# Machine-learning estimates for possibly hypothetical materials (not first-principles results)

ML-r²SCAN run on Ag3Ga3Mg (P63/m) finished: interband ε2 (0.5 eV) = 137
ML-r²SCAN run on GaAgAl (P63/mmc) finished: interband ε2 (0.5 eV) = 111
ML-r²SCAN run on tetragonal Zr2SiTaO (P4/mmm) finished: interband ε2 (0.5 eV) = 52
ML-r²SCAN run on MgZn4Ag8Pd8Au (Amm2) finished: interband ε2 (0.5 eV) = 61
ML-r²SCAN run on CrCu4Au5 (P4/mmm) finished: interband ε2 (0.5 eV) = 109
ML-r²SCAN run on TiTa2W (Fm-3m) finished: interband ε2 (0.5 eV) = 81
ML-r²SCAN run on monoclinic ZrScNi4Ag2Sn16 (C2/m) finished: interband ε2 (0.5 eV) = 102
ML-r²SCAN run on hexagonal BaTiPt3 (P63/mmc) finished: interband ε2 (0.5 eV) = 39.8
ML-r²SCAN run on orthorhombic InZr6Ga8 (Imm2) finished: interband ε2 (0.5 eV) = 55
ML-r²SCAN run on BaRu2As2 (I4/mmm) finished: interband ε2 (0.5 eV) = 10.8
ML-r²SCAN run on tetragonal Lu4ZrIn3Ag3Bi3Sb (P4mm) finished: interband ε2 (0.5 eV) = 49
ML-r²SCAN run on orthorhombic YMg2Cu6Ge3 (Cmcm) finished: interband ε2 (0.5 eV) = 60
ML-r²SCAN run on cubic Tm3Pd20P6 (Fm-3m) finished: interband ε2 (0.5 eV) = 76
ML-r²SCAN run on Cu4Al (I4/m) finished: interband ε2 (0.5 eV) = 33.7
ML-r²SCAN run on rhombohedral InMn2Zn (R3m) finished: interband ε2 (0.5 eV) = 60
ML-r²SCAN run on monoclinic Zr6AlHg9Pd2 (P2) finished: interband ε2 (0.5 eV) = 62
ML-r²SCAN run on La2TiCo (P4/mmm) finished: interband ε2 (0.5 eV) = 69
ML-r²SCAN run on tetragonal SrLa2InN (P4/mmm) finished: interband ε2 (0.5 eV) = 24.1
ML-r²SCAN run on Ba2Cu4SiAgSn2 (C2/m) finished: interband ε2 (0.5 eV) = 44.9
ML-r²SCAN+rVV10 run on La3As4 (P2/c) finished: interband ε2 (0.5 eV) = 8.0
ML-r²SCAN run on tetragonal ScRuCu2 (P4/mmm) finished: interband ε2 (0.5 eV) = 27.5
ML-r²SCAN run on orthorhombic Sc15Zn10Ni3Ge2 (Ibam) finished: interband ε2 (0.5 eV) = 67
ML-r²SCAN run on LaPdSi (I41md) finished: interband ε2 (0.5 eV) = 54
ML-r²SCAN run on monoclinic Y6PdSe2 (Cm) finished: interband ε2 (0.5 eV) = 49
ML-r²SCAN run on Ca2Rh5SnB2 (P4/mbm) finished: interband ε2 (0.5 eV) = 48
ML-r²SCAN run on cubic ZrCo4Au (F-43m) finished: interband ε2 (0.5 eV) = 81
ML-r²SCAN run on orthorhombic SrYSi2 (Amm2) finished: interband ε2 (0.5 eV) = 18.5
ML-r²SCAN run on Hf2VSi (Amm2) finished: interband ε2 (0.5 eV) = 48
ML-r²SCAN run on Mg3Pt12Zr (P4/mmm) finished: interband ε2 (0.5 eV) = 58
ML-r²SCAN run on Ba18GaFe2Cu3Ni8 (P3m1) finished: interband ε2 (0.5 eV) = 46
ML-r²SCAN run on tetragonal MgTa2Ti3 (P4/mmm) finished: interband ε2 (0.5 eV) = 70
ML-r²SCAN run on orthorhombic Ca2SmInCu8 (Fmm2) finished: interband ε2 (0.5 eV) = 111